According to ML-r2SCAN+rVV10, Ce5Cu3AsS11 (space group P-3c1) has an interband ε2 (1 eV) of 7.2.
According to ML-r2SCAN, AlZrPt2 (space group P21/m) has an interband ε2 (1 eV) of 26.2.
According to ML-r2SCAN, PdRhCoHf (space group Pmmm) has an interband ε2 (1 eV) of 18.5.
According to ML-r2SCAN, PtIr3CoLi3 (space group P1) has an interband ε2 (1 eV) of 51.1.
At the ML-r2SCAN level, Rh4RuMg3 (space group I4/mmm) shows an interband ε2 (1 eV) of 52.7.
At the ML-r2SCAN level, RhNiLa3 (space group C2/m) shows an interband ε2 (1 eV) of 35.2.
At the ML-r2SCAN level, IrSmSi2 (space group Cmcm) shows an interband ε2 (1 eV) of 24.7.
At the ML-r2SCAN level, TiHfP2 (space group P-3m1) shows an interband ε2 (1 eV) of 35.3.
According to ML-r2SCAN, AlCo8 (space group I4/mmm) has an interband ε2 (1 eV) of 41.2.
At the ML-r2SCAN level, YPd6Ti2 (space group C2/m) shows an interband ε2 (1 eV) of 30.7.
According to ML-r2SCAN, Al5MnRu6 (space group Immm) has an interband ε2 (1 eV) of 32.9.
According to ML-r2SCAN, Hf2BNi2 (space group P4/mbm) has an interband ε2 (1 eV) of 37.0.
According to ML-r2SCAN+rVV10, In3HfTe3 (space group Pmm2) has an interband ε2 (1 eV) of 16.5.
According to ML-r2SCAN, RuY2Ge2 (space group C2/m) has an interband ε2 (1 eV) of 24.9.
At the ML-r2SCAN level, N6CuZn5 (space group Immm) shows an interband ε2 (1 eV) of 11.7.
At the ML-r2SCAN+rVV10 level, Pd3Y4Ge8 (space group P-4m2) shows an interband ε2 (1 eV) of 33.2.
According to ML-r2SCAN, Ir2ThSi2 (space group P4/nmm) has an interband ε2 (1 eV) of 24.3.
According to ML-r2SCAN, Au5YGe (space group R3m) has an interband ε2 (1 eV) of 44.3.
According to ML-r2SCAN, Cu15Zr4Ca6Ba5 (space group Pmc21) has an interband ε2 (1 eV) of 32.2.
According to ML-r2SCAN, TiV2Pd9 (space group Cmcm) has an interband ε2 (1 eV) of 41.9.
At the ML-r2SCAN level, ZnAu3Ba8 (space group R-3m) shows an interband ε2 (1 eV) of 23.6.
According to ML-r2SCAN, Al9Ni2Ba (space group P6/mmm) has an interband ε2 (1 eV) of 28.0.
According to ML-r2SCAN, IrRhW (space group P21/m) has an interband ε2 (1 eV) of 45.2.
According to ML-r2SCAN, Ni2As3 (space group R-3c) has an interband ε2 (1 eV) of 43.9.
At the ML-r2SCAN level, Ni3Si2Al (space group P-3m1) shows an interband ε2 (1 eV) of 15.8.
At the ML-r2SCAN level, Mg8Li3Y (space group Cmmm) shows an interband ε2 (1 eV) of 46.0.
At the ML-r2SCAN level, Ga2YLa2 (space group C2/m) shows an interband ε2 (1 eV) of 36.0.
At the ML-r2SCAN level, Mg4NbRh5 (space group P4/mmm) shows an interband ε2 (1 eV) of 33.5.
According to ML-r2SCAN, OPd7Bi2P2 (space group C2/m) has an interband ε2 (1 eV) of 37.4.
According to ML-r2SCAN, Au12In2Zn5Al5 (space group R-3m) has an interband ε2 (1 eV) of 49.4.
At the ML-r2SCAN level, AlNb4Co4 (space group I4/mmm) shows an interband ε2 (1 eV) of 43.6.
At the ML-r2SCAN+rVV10 level, Bi4IrCu (space group C2/m) shows an interband ε2 (1 eV) of 43.4.